These calculated values have been blurred a little, so none is exact.

The entry for F on O's site next to F on O's site in rutile TiO2 (P42/mnm) (remark: sensitive to the host's soft mode) records the approximate r2SCAN binding energy (positive if they attract) (F_O(+1) + F_O(+1) → F_O–F_O(+2)) as about 0.10 eV.
In this work, the binding energy (positive if they attract) (N_O(0) + N_O(+1) → N_O–N_O(+1)) for a complex of a N substitutional on O and a N substitutional on O in quartz (silica) (P3221, #154) at the approximate HSE06 level is about 2.3 eV.
For a complex of an Al substitutional on Zn and an Ag substitutional on Zn in zinc-blende ZnS (F-43m, #216), we find the approximate HSE06 binding energy (positive if they attract) (Fermi level at the conduction band's bottom) to be 0.7 eV.
The binding energy (positive if they attract) (Fermi level at the host's own trapped hole's level) for Mg on In's site next to Sn on In's site in bixbyite In2O3 (Ia-3) (remark: the host may rearrange around Mg_In(+1)), according to approximate HSE06, is about -0.22 eV.
As for an oxygen divacancy in monoclinic zirconia, the binding energy (positive if they attract) (v_O(0) + v_O(+1) → v_O–v_O(+1)) with approximate HSE06 comes out at -0.50 eV.
The entry for a complex of interstitial H and interstitial H in rutile titanium dioxide (remark: sensitive to the host's soft mode) records the approximate HSE06 binding energy (positive if they attract) (H_i(0) + H_i(0) → H_i–H_i(0)) as -0.14 eV.
Applied to a complex of a Zn substitutional on Ga and a Be substitutional on Ga in monoclinic gallium oxide, approximate r2SCAN gives the binding energy (positive if they attract) (Be_Ga(0) + Zn_Ga(0) → Be_Ga–Zn_Ga(0)) as 0.44 eV.
Note that the approximate r2SCAN binding energy (positive if they attract) (Te_As(+1) + H_i(-1) → Te_As–H_i(0)) for a complex of interstitial H and a Te substitutional on As in zinc-blende aluminum arsenide (F-43m, #216) is 1.10 eV.
Approximate r2SCAN | Hf on Al's site next to interstitial H in alpha-Al2O3 (R-3c) | binding energy (positive if they attract) (Hf_Al(0) + H_i(-1) → Hf_Al–H_i(-1)) | about 1.38 eV
For a zirconium–oxygen divacancy in baddeleyite (zirconia) (remark: v_Zr can rearrange into a lower defect), the binding energy (positive if they attract) (v_O(+1) + v_Zr(-4) → v_O–v_Zr(-3)) expected from approximate PBE0 is about 1.7 eV.
The table lists the approximate HSE06 binding energy (positive if they attract) (Fermi level at mid-gap) for a complex of a La substitutional on Hf and an Al substitutional on Hf in monoclinic HZO (Pc, #7, long-range-ordered alloy) as 0.26 eV.
For the binding energy (positive if they attract) (Be_B(-1) + C_As(-1) → Be_B–C_As(-2)) of a complex of a C substitutional on As and a Be substitutional on B in zinc-blende boron arsenide, approximate HSE06 yields about -0.28 eV.
System: a complex of interstitial H and a Ta substitutional on Hf in monoclinic hafnium oxide (P21/c, #14); functional: approximate HSE06; binding energy (positive if they attract) (Ta_Hf(0) + H_i(-1) → Ta_Hf–H_i(-1)): 0.0 eV.
Here the binding energy (positive if they attract) (As_Si(+1) + O_C(+2) → As_Si–O_C(+3)) for a complex of an O substitutional on C and an As substitutional on Si in 4H-silicon carbide (P63mc, #186) is given by approximate HSE06 as about -1.30 eV.
Checked the approximate HSE06 binding energy (positive if they attract) (Fermi level at mid-gap) for a complex of a N substitutional on O and an Al substitutional on Zn in monoclinic IGZO (P2/m, #10, long-range-ordered alloy) and got about 0.2 eV.
